Estimated by a model fitted to DFT

| crystal | method | remark | work per unit area to separate the interface into two free surfaces [J/m^2] |
|---|---|---|---|
| AuSn(101̄1) on Th(111) | ML-estimated r²SCAN+rVV10 | - | 2.63 |
| cubic TaN(100) on Rh(100) | ML-estimated r²SCAN+rVV10 | - | 4.66 |
| Fm-3m Co2MnSn(111) on Pm-3m Ni3Si(111) | ML-estimated r²SCAN+rVV10 | - | 4.06 |
| P21/c As2Se3(010) on Fm-3m KH(100) | ML-estimated r²SCAN+rVV10 | - | 0.33 |
| FePt(100) on NiAs(101̄1) | ML-estimated r²SCAN+rVV10 | - | 3.47 |
| V₃Ge(100) on ZnSiO₃(110) | ML-estimated r²SCAN+rVV10 | this method failed a lab check: work of separation | 2.14 |
| C2/m Ni3Sn4(20-1) on Pm-3m TiRe(110) | ML-estimated r²SCAN+rVV10 | - | 3.5 |
| Cu(100) on Cs₂O(0001) | ML-estimated r²SCAN+rVV10 | this method failed a lab check: work of separation | 0.56 |